Machine-learning estimates, not calculations

surrogate r2SCAN+rVV10 gives AgInSe2(101) with a Sr(10-10) overlayer (remark: this method failed a lab check: work of separation) a work of separation W_sep of 1.9 J m-2.
surrogate r2SCAN+rVV10 gives Fm-3m Ag(100) on I4/mmm Bi2O2Te(112) (remark: this method failed a lab check: work of separation) a work of separation W_sep of 1 J m-2.
surrogate r2SCAN+rVV10 predicts that YPt2(111) with a Pd(111) overlayer has a work of separation W_sep of 4.2 J m-2.
surrogate r2SCAN+rVV10 predicts that an Al(001) coating on MoC(10−10) (remark: this method has passed no lab check, and failed one on pairs that react) has a work of separation W_sep of 3.6 J m-2.
surrogate r2SCAN+rVV10 predicts that LaCuO3(01-12) with a LaSn3(100) overlayer has a work of separation W_sep of 4.6 J m-2.
surrogate r2SCAN+rVV10 predicts that CaO(100) with a NaF(100) overlayer has a work of separation W_sep of 0.3 J m-2.
surrogate r2SCAN+rVV10 predicts that a Sr(111) coating on PbWO4(001) (remark: this method failed a lab check: a work of adhesion's change between two substrates) has a work of separation W_sep of 1.2 J m-2.
surrogate r2SCAN+rVV10 gives Cu3Al(021) with a Ru2Si(001) overlayer a work of separation W_sep of 3.9 J m-2.
surrogate r2SCAN+rVV10 predicts that Ba3W2O9(01-12) with a Cu2SiS3(010) overlayer has a work of separation W_sep of 0.9 J m-2.
surrogate r2SCAN+rVV10 predicts that hexagonal BN(0001) with a CaTi2O4(001) overlayer (remark: this method failed a lab check: work of separation) has a work of separation W_sep of 0.8 J m-2.
surrogate r2SCAN+rVV10 gives a V(110) coating on Zr-terminated ZrB2(0001) (remark: this method has passed no lab check, and failed one on pairs that react) a work of separation W_sep of 4.4 J m-2.
surrogate r2SCAN+rVV10 predicts that P4/mbm YB4(100) on P63/mmc LaSeF(0001) (remark: this method failed a lab check: work of separation) has a work of separation W_sep of 2 J m-2.
surrogate r2SCAN+rVV10 gives RuAl(110) on Ti-ended PbTiO3(100) (tetragonal perovskite structure) (remark: this method failed a lab check: a work of adhesion's change between two substrates) a work of separation W_sep of 1.9 J m-2.
surrogate r2SCAN+rVV10 gives Fm-3m Ag(110) on Fd-3m Fe3O4(110) a work of separation W_sep of 1.3 J m-2.
surrogate r2SCAN+rVV10 predicts that Y2Ge2O7(001) with a RuSb2(101) overlayer has a work of separation W_sep of 0.9 J m-2.
surrogate r2SCAN+rVV10 gives I-4 Ti3Ge(110) on P6/mmm YCo5(10-10) a work of separation W_sep of 4.4 J m-2.
surrogate r2SCAN+rVV10 predicts that TaN(10-10) [P-62m] with a bcc W(111) overlayer has a work of separation W_sep of 4.6 J m-2.
surrogate r2SCAN+rVV10 predicts that Sr2NBr(0001) with a VIr3(111) overlayer (remark: this method failed a lab check: work of separation) has a work of separation W_sep of 0.4 J m-2.
surrogate r2SCAN+rVV10 predicts that P-6m2 ZrTe(10-11) on Fm-3m Co(111) has a work of separation W_sep of 3.1 J m-2.
surrogate r2SCAN+rVV10 predicts that Fddd Sc2S3(001) on Cc Cu2SiS3(010) has a work of separation W_sep of 1.2 J m-2.
surrogate r2SCAN+rVV10 predicts that Zr3GeO8(001) with a LaTe(100) overlayer (remark: this method failed a lab check: work of separation) has a work of separation W_sep of 1.6 J m-2.
surrogate r2SCAN+rVV10 predicts that C2/m CoGe(110) on R-3m MoB2(10-14) has a work of separation W_sep of 3.4 J m-2.
surrogate r2SCAN+rVV10 predicts that CuS(0001) with a Ni2In3(0001) overlayer has a work of separation W_sep of 1.4 J m-2.
surrogate r2SCAN+rVV10 gives I4/mmm Gd2BiO2(001) on Cmc21 Bi2SiO5(110) (remark: this method failed a lab check: work of separation) a work of separation W_sep of 2.8 J m-2.